Rough figures, taken from calculations and perturbed at random

Q: What does approximate HSE06 give for the S–Na complex (S_O–Na_i) in α-quartz silica (remark: the host may rearrange around Na_i(-1))?
A: The E_bind for n-type limit, EF = Ec (energy released on pairing) is 1.24 eV.

Q: What does approximate HSE06 give for As on C's site next to P on C's site in C (Fd-3m) (remark: As_C–P_C(0) has rearranged away from the named sites; the host may rearrange around As_C–P_C(0))?
A: The E_bind for (As_C–P_C)^{0} formed from As_C^{0} + P_C^{0} (energy released on pairing) is 1.5 eV.

Q: What does approximate HSE06 give for diffusion of interstitial Mg in HZO (Pc) (ordered ferroelectric, q = +2)?
A: The barrier to migration in the [1 0 0] direction is 2.64 eV.

Q: What does approximate HSE06 give for the C–Si complex (C_O–Si_Hf) in ferroelectric orthorhombic hafnium oxide?
A: The E_bind for (C_O–Si_Hf)^{2+} formed from C_O^{2+} + Si_Hf^{0} (energy released on pairing) is 2.68 eV.

Task: estimate the approximate HSE06 result for the Zr–Zr complex (Zr_Sc–Zr_Sc) in cubic scandium oxide.
Answer: E_bind for (Zr_Sc–Zr_Sc)^{2-} formed from Zr_Sc^{-} + Zr_Sc^{-} (energy released on pairing) 0.07 eV

Q: What does approximate HSE06 give for the C–N complex (C_Si–N_Si) in diamond cubic silicon (Fd-3m)?
A: The E_bind for p-type limit, EF = Ev (energy released on pairing) is 0.17 eV.

Q: What does approximate r2SCAN give for diffusion of interstitial S in germanium dioxide (P3121) (α-quartz, q = 0)?
A: The barrier to migration in the [0 0 1] direction is 1.36 eV.

Task: estimate the approximate HSE06 result for Sn on Ga's site next to Sn on Ga's site in wurtzite GaN (P63mc).
Answer: (2+/+) double donor level above the valence band 3.06 eV

Q: What does approximate HSE06 give for C on O's site next to Mo on In's site in bixbyite In2O3 (Ia-3) (remark: a level of C_O–Mo_In may be missing; at or just beyond a band edge in HSE06)?
A: The (+/0) donor level above the valence band is 3.15 eV.

Q: What does approximate HSE06 give for an Y-site vacancy (V_Y) in cubic yttrium oxide (Ia-3)?
A: The (0/3−) transition level below the conduction band is 4.16 eV.

Q: What does approximate HSE06 give for the Cl–vacancy complex (Cl_C–V_C) in 4H-silicon carbide?
A: The E_bind for (Cl_C–V_C)^{2+} formed from Cl_C^{2+} + V_C^{0} (energy released on pairing) is 2.06 eV.

Q: What does approximate HSE06 give for F on O's site next to a vacancy of O in monoclinic ZrO2 (P21/c) (remark: at or just beyond a band edge in HSE06)?
A: The (−/2−) double acceptor level above the valence band is 5.55 eV.

Q: What does approximate HSE06 give for Al on Si's site next to a vacancy of O in HfSiO4 (I41/amd)?
A: The E_bind for (Al_Si–V_O)^{0} formed from Al_Si^{-} + V_O^{+} (energy released on pairing) is 0.47 eV.

Task: estimate the approximate HSE06 result for the In–Mg complex (In_Zn–Mg_Zn) in wurtzite zinc oxide.
Answer: E_bind for (In_Zn–Mg_Zn)^{+} formed from In_Zn^{+} + Mg_Zn^{0} (energy released on pairing) 0 eV

Task: estimate the approximate HSE06 result for the Ca–N complex (Ca_Al–N_O) in corundum (alumina) (remark: Ca_Al–N_O(+4) can rearrange into a lower defect; Ca_Al–N_O(+4) may not be converged; the host may rearrange around Ca_Al–N_O(+2); the host may rearrange around Ca_Al–N_O(+4)).
Answer: (4+/2+) transition level above the valence band 0.55 eV

Task: estimate the approximate HSE06 result for the Al–Ti complex (Al_Ga–Ti_Ga) in beta-gallium oxide (C2/m).
Answer: E_bind for (Al_Ga–Ti_Ga)^{+} formed from Al_Ga^{0} + Ti_Ga^{+} (energy released on pairing) -0.03 eV

Task: estimate the approximate HSE06 result for the O–H complex (O_As–H_i) in zinc-blende gallium arsenide (F-43m).
Answer: (2+/0) transition level above the valence band 0.34 eV

Task: estimate the approximate HSE06 result for the Sr–Y complex (Sr_La–Y_La) in hexagonal lanthanum oxide (remark: a level of Y_La(-1) may be missing).
Answer: E_bind for n-type limit, EF = Ec (energy released on pairing) -0.26 eV

Task: estimate the approximate HSE06 result for the C–N complex (C_B–N_B) in h-boron nitride.
Answer: E_bind for (C_B–N_B)^{+} formed from C_B^{+} + N_B^{0} (energy released on pairing) -0.43 eV

Task: estimate the approximate r2SCAN result for vacancy-mediated B diffusion on the Si sublattice in nickel disilicide (Fm-3m) (fluorite-type).
Answer: 3D migration energy barrier Em 2.01 eV

Task: estimate the approximate HSE06 result for the Zn–vacancy complex (Zn_Cu–V_O) in cuprite cuprous oxide.
Answer: E_bind for (Zn_Cu–V_O)^{+} formed from Zn_Cu^{+} + V_O^{0} (energy released on pairing) 0.05 eV

Task: estimate the approximate HSE06 result for the C–vacancy complex (C_N–V_N) in wurtzite aluminum nitride (P63mc).
Answer: (+/0) donor level above the valence band 1.55 eV

Task: estimate the approximate HSE06 result for Mg on Si's site next to Ti on Si's site in β-Si3N4 (P63/m).
Answer: E_bind for (Mg_Si–Ti_Si)^{-} formed from Mg_Si^{-} + Ti_Si^{0} (energy released on pairing) -0.17 eV

Q: What does approximate HSE06 give for the N–N complex (N_Se–N_Se) in sphalerite zinc selenide?
A: The E_bind for (N_Se–N_Se)^{3+} formed from N_Se^{-} + N_Se^{-} + 5 h⁺ (energy released on pairing) is 3.45 eV.

Q: What does approximate HSE06 give for F on O's site next to P on Si's site in Si2N2O (Cmc21)?
A: The (2+/+) double donor level below the conduction band is 4.24 eV.